Approximate values: calculated results with some random noise added.

Evaluating the top of the highest hop in which the guest moves for migration of the Te_As–Vac_As pair in zinc-blende gallium(III) arsenide (doubly negative) with approximate HSE06 gives about 3.17 eV.
With exchange and correlation described by approximate HSE06, the binding energy (positive if they attract) (between neutral defects) for the Sn–Mn complex (Sn_Ga–Mn_Ga) in hexagonal gallium(III) nitride is 2.2 eV.
Estimated transition level above valence band (+5/+3) for C on O's site next to F on O's site in bixbyite In2O3 (Ia-3) (remark: the host may rearrange around C_O–F_O(+5); C_O–F_O(+5) may not be converged) (approximate HSE06): 1.97 eV.
For the segregation energy (from the interior of In0.5Ga0.5As) for germanium incorporated on aluminum, gallium or indium sites at the interface between In0.5Al0.5As and the In0.5Ga0.5As(001) substrate (0.72 × 10¹⁴ atoms per square centimeter), the approximate r2SCAN value is 0.06 eV.
Based on approximate r2SCAN, the binding energy (positive if they attract) (Ge_Y(-1) + Si_Y(-1) → Ge_Y–Si_Y(-2)) for the Si–Ge complex (Si_Y–Ge_Y) in cubic yttrium(III) oxide (Ia-3) is estimated at about 0.98 eV.
Result for the N–Al complex (N_Ge–Al_Ge) in diamond-cubic germanium (Fd-3m), approximate r2SCAN level, metastable transition level above valence band (0/-1): about 0.8 eV.
The lowest energy found relative to the nearest pair (charge +1, 3.43 Å apart) that approximate r2SCAN assigns to the Ga–Cl complex (Ga_Al–Cl_O) in α-aluminium oxide (R-3c) is about 0.26 eV.
